compound  symmetry  method  r²SCAN adsorption energy of H [eV]
CaNiTe7Pt9(101)  P-4m2, no. 115  ML-r²SCAN  -0.4